{"compound": "Mo3Ti8", "space_group": "C2/m, No. 12", "method": "ML-DFT (r2SCAN)", "reflectivity (650 nm) [%]": 57}
{"compound": "HfWGaC", "space_group": "P-6m2, No. 187", "method": "ML-DFT (r2SCAN)", "reflectivity (650 nm) [%]": 50}
{"compound": "Ti7FeC6N2", "space_group": "Fm-3m, No. 225", "method": "ML-DFT (r2SCAN)", "reflectivity (650 nm) [%]": 44}
{"compound": "RhMo3", "space_group": "Pcca, No. 54", "method": "ML-DFT (r2SCAN)", "reflectivity (650 nm) [%]": 65}
{"compound": "ScRhPdLa", "space_group": "F-43m, No. 216", "method": "ML-DFT (r2SCAN)", "reflectivity (650 nm) [%]": 50}
{"compound": "Ru4HfGa3", "space_group": "R-3m, No. 166", "method": "ML-DFT (r2SCAN)", "reflectivity (650 nm) [%]": 39}
{"compound": "Ni7MgAs2", "space_group": "I4/mmm, No. 139", "method": "ML-DFT (r2SCAN)", "reflectivity (650 nm) [%]": 63}
{"compound": "Mg2SiBiN", "space_group": "P4/mmm, No. 123", "method": "ML-r2SCAN+rVV10", "reflectivity (650 nm) [%]": 54}
{"compound": "Ca2Y6Al20Fe3", "space_group": "P2/m", "method": "ML-DFT (r2SCAN)", "reflectivity (650 nm) [%]": 56}
{"compound": "La8Ge3PTe4", "space_group": "Cm", "method": "ML-r2SCAN+rVV10", "reflectivity (650 nm) [%]": 32}
{"compound": "MnVSbC", "space_group": "P-6m2", "method": "ML-DFT (r2SCAN)", "reflectivity (650 nm) [%]": 57}
{"compound": "V2Pt4In3", "space_group": "P321, No. 150", "method": "ML-DFT (r2SCAN)", "reflectivity (650 nm) [%]": 55}
{"compound": "AuSnB2", "space_group": "C2/m, No. 12", "method": "ML-DFT (r2SCAN)", "reflectivity (650 nm) [%]": 62}
{"compound": "La4Ir3", "space_group": "R-3m, No. 166", "method": "ML-DFT (r2SCAN)", "reflectivity (650 nm) [%]": 52}
{"compound": "Nb3PtN", "space_group": "Imma, No. 74", "method": "ML-DFT (r2SCAN)", "reflectivity (650 nm) [%]": 57}
{"compound": "BSrMgAl", "space_group": "F-43m, No. 216", "method": "ML-DFT (r2SCAN)", "reflectivity (650 nm) [%]": 55}
{"compound": "ZrIrRh", "space_group": "Cmcm, No. 63", "method": "ML-DFT (r2SCAN)", "reflectivity (650 nm) [%]": 56}
{"compound": "PdSeS", "space_group": "C2/m", "method": "ML-DFT (r2SCAN)", "reflectivity (650 nm) [%]": 46}
{"compound": "PbTaTe2", "space_group": "P63/mmc, No. 194", "method": "ML-DFT (r2SCAN)", "reflectivity (650 nm) [%]": 41}
{"compound": "MgPdSnN4", "space_group": "Imma", "method": "ML-DFT (r2SCAN)", "reflectivity (650 nm) [%]": 33}
{"compound": "La6NiY5", "space_group": "Immm, No. 71", "method": "ML-DFT (r2SCAN)", "reflectivity (650 nm) [%]": 62}
{"compound": "HfAuZn2", "space_group": "F-43m", "method": "ML-DFT (r2SCAN)", "reflectivity (650 nm) [%]": 57}
{"compound": "Ru2Cu5Sn4", "space_group": "Fmmm, No. 69", "method": "ML-DFT (r2SCAN)", "reflectivity (650 nm) [%]": 52}
{"compound": "La3Pd2Zn9", "space_group": "Immm, No. 71", "method": "ML-DFT (r2SCAN)", "reflectivity (650 nm) [%]": 64}
{"compound": "HfNb3Zn8Cu10", "space_group": "C2, No. 5", "method": "ML-DFT (r2SCAN)", "reflectivity (650 nm) [%]": 59}
{"compound": "Y4SiPSe2", "space_group": "P2/m, No. 10", "method": "ML-r2SCAN+rVV10", "reflectivity (650 nm) [%]": 32}
{"compound": "Ag4IrPt4", "space_group": "I4/mmm, No. 139", "method": "ML-DFT (r2SCAN)", "reflectivity (650 nm) [%]": 69}
{"compound": "Ti2AsRu", "space_group": "P63/mmc", "method": "ML-DFT (r2SCAN)", "reflectivity (650 nm) [%]": 56}
{"compound": "Sc3O2Rh", "space_group": "Immm, No. 71", "method": "ML-DFT (r2SCAN)", "reflectivity (650 nm) [%]": 43}
{"compound": "Sr10Zn2InSn7", "space_group": "I-4m2, No. 119", "method": "ML-DFT (r2SCAN)", "reflectivity (650 nm) [%]": 47}
{"compound": "Th3Mg6Ta2Ge3Ru12W4", "space_group": "P-6m2, No. 187", "method": "ML-DFT (r2SCAN)", "reflectivity (650 nm) [%]": 55}
{"compound": "MnPd9Al2", "space_group": "C2/m, No. 12", "method": "ML-DFT (r2SCAN)", "reflectivity (650 nm) [%]": 61}